# Output of a DFT surrogate (not simulated directly)

Calculations on V4CoNi7Te12 (space group P63/mmc, no. 194) with ML-r2SCAN+rVV10 yield a formation energy from the elements of -0.3 eV/atom.
With an ML model of a learned potential, we obtain for a-La0.3Ta0.25Al0.23Si0.22O1.86 a volumetric mass density of 5.3 g/cm3.
Calculations on In2MoO6 (space group P42/mnm, no. 136) with ML-r²SCAN yield an average electron effective mass of 0.7 mₑ.
Calculations on K14TlY10Sc5S30 (space group C2, no. 5) with ML-HSE06 yield an estimated band gap Eg of 2.7 eV.
Calculations on Mg32BeZn7Te32S8 (space group P1, no. 1) with ML-r2SCAN+rVV10 yield a shear modulus G of 16 GPa.
Calculations on monolayer Bi2Te3 on an IrTe2 electrode with ML-r2SCAN+rVV10 yield an unrelaxed work of adhesion of 0.3 J m-2.
With ML-HSE06 + spin-orbit coupling, we obtain for GaAs0.9375P0.0625/In0.5625Ga0.4375As on GaAs(001) (remark: this method failed a lab check) a hole barrier from GaAs0.9375P0.0625 into In0.5625Ga0.4375As of -0.2 eV.
With ML-r2SCAN+rVV10 with HSE06 band edges, we obtain for interstitial chlorine (Cl_i) in ordered MgBr0.5Cl1.5 (space group R-3m, no. 166) (in the growth that favours it most) (remark: further charges may be stable) a defect formation enthalpy with the Fermi energy at midgap of 3.1 eV.
With ML-r²SCAN, we obtain for CoRh2Te2 (space group Ibam, no. 72) a B0 of 134 GPa.
Calculations on the (100) surface of HfTiAg4 (space group P4/mmm) with ML-r²SCAN yield a surface formation energy of 1.6 J m-2.
Calculations on a dilute Ga solute in Ru (space group Pm-3n) with ML-r²SCAN yield a solution energy referenced to the solute's elemental chemical potential of -0.3 eV.
Calculations on NaSb(PO4)2 (space group C2/m) with ML-r²SCAN yield a shear modulus G of 37 GPa.
With ML-r2SCAN with HSE06's shift, we obtain for a-Sb0.19P0.21Te0.6 (remark: a learned potential made the glass; this method failed a lab check) an estimated Tauc band gap of 0.6 eV.
With ML-r2SCAN+U on a learned potential's paths, we obtain for niobium vacancy migration in MnNbO4 (space group P-1, no. 2) (ion charge: 2, path: the easiest) an Em of 2.6 eV.
Calculations on LiCuCl4 (space group P21/c, no. 14) with ML-r2SCAN+U+rVV10 and HSE06 yield an electronic part of the relative permittivity (εel) of 4.9.
With ML-HSE06 + spin-orbit coupling, we obtain for the junction between Al0.9375In0.0625Sb and Ga0.1875In0.8125As (substrate: GaSb(001)) (remark: this method failed a lab check) an electron barrier from In0.0625Al0.9375Sb into In0.8125Ga0.1875As of -1.4 eV.